A fitted model's guesses for known or invented materials (not first-principles results):

formula, theory, remark, mass density [g/cc]
amorphous Mg65Si24P11 oxide, ML-r2SCAN+rVV10, a learned potential made the glass, 2.89
amorphous Co0.73Si0.15C0.12, ML-DFT (r2SCAN), a learned potential made the glass, 7.84
amorphous N50Si50 oxynitride with 39% N, ML-r2SCAN+rVV10, a learned potential made the glass, 3.17
amorphous Ni67Ti20Zr13, ML-DFT (r2SCAN), a learned potential made the glass, 7.75
amorphous Hf0.6Zr0.2Nb0.2O2.1, ML-r2SCAN+rVV10, a learned potential made the glass, 7.65
amorphous Si52La23Ni14Ti11 oxide, ML-r2SCAN+rVV10, a learned potential made the glass, 3.90
amorphous Ge0.36S0.29Sb0.28Se0.07, ML-r2SCAN+rVV10, a learned potential made the glass, 4.67
amorphous As71Zn21Sn8 oxide, ML-r2SCAN+rVV10, a learned potential made the glass, 4.53
amorphous Al0.69B0.26Ti0.05O1.53, ML-r2SCAN+rVV10, a learned potential made the glass, 2.94
amorphous Mg43Si19Se38, ML-r2SCAN+rVV10, a learned potential made the glass, 3.18
amorphous Zr0.53Si0.47, ML-DFT (r2SCAN), a learned potential made the glass, 5.44
"amorphous silicon lanthanum oxynitride (La/(Si+La) = 0.08, N/(N+O) = 0.48)", ML-r2SCAN+rVV10, a learned potential made the glass, 3.10
"amorphous silicon aluminum boron oxynitride (Al/(Si+Al+B) = 0.19, B/(Si+Al+B) = 0.16, N/(N+O) = 0.3)", ML-r2SCAN+rVV10, a learned potential made the glass, 2.53
amorphous W0.49Ta0.25Hf0.19Zr0.07O2.62, ML-r2SCAN+rVV10, a learned potential made the glass, 6.34
amorphous Y0.53Si0.28Al0.19O1.64, ML-r2SCAN+rVV10, a learned potential made the glass, 4.15
amorphous Te0.52Si0.26As0.22, ML-r2SCAN+rVV10, a learned potential made the glass, 4.56
amorphous P0.67La0.17Mg0.16O2.09, ML-r2SCAN+rVV10, a learned potential made the glass, 3.31
amorphous Se0.76In0.14Ge0.07P0.03, ML-r2SCAN+rVV10, a learned potential made the glass, 4.65
amorphous Te0.57W0.26Nb0.17O2.34, ML-r2SCAN+rVV10, a learned potential made the glass, 5.63
amorphous Si0.6La0.34Ca0.06O1.77, ML-r2SCAN+rVV10, a learned potential made the glass, 4.00
amorphous Ga0.86La0.14Ox, ML-r2SCAN+rVV10, a learned potential made the glass, 5.39
amorphous Zr65Ge35 oxide, ML-r2SCAN+rVV10, a learned potential made the glass, 5.06
"amorphous aluminum zirconium silicon oxynitride (Zr/(Al+Zr+Si) = 0.06, Si/(Al+Zr+Si) = 0.03, N/(N+O) = 0.06)", ML-r2SCAN+rVV10, a learned potential made the glass, 3.33
amorphous Te0.68La0.21Ga0.11, ML-r2SCAN+rVV10, a learned potential made the glass, 5.70